formula; space group; method; imaginary part of the relative permittivity at 633 nm
Ti5Rh; P4/mmm; ML-r2SCAN; 20.8
ZrRhGeSi2; I4mm; ML-r2SCAN; 27.0
ZnInTe2; R-3m; ML-r2SCAN+rVV10; 11.1
hexagonal SmZnTa; P63/mmc; ML-r2SCAN; 22.9
cubic ScOs4Sn; F-43m; ML-r2SCAN; 39.7
orthorhombic Tl2SbTe3; Immm; ML-r2SCAN+rVV10; 37.7
tetragonal NbSnB10Au; P4/nmm; ML-r2SCAN; 15.5
rhombohedral SrMgInAu; R3m; ML-r2SCAN; 11.4
orthorhombic Sr6Ag5In; Immm; ML-r2SCAN; 6.0
tetragonal Ca2Pt3RuAl4; P-4m2; ML-r2SCAN; 19.7
tetragonal PdPt2Al2; P4/nmm; ML-r2SCAN; 16.8
tetragonal LiY2CuSn2Pd2; I4/mmm; ML-r2SCAN; 17.4
orthorhombic YSc4Zr2; Cmmm; ML-r2SCAN; 18.9
orthorhombic Sc4RuMg3; Pmmm; ML-r2SCAN; 17.0
Y5Se7; C2/m; ML-r2SCAN; 1.2
tetragonal Y4CuGePd6Ru3; P4/mmm; ML-r2SCAN; 20.5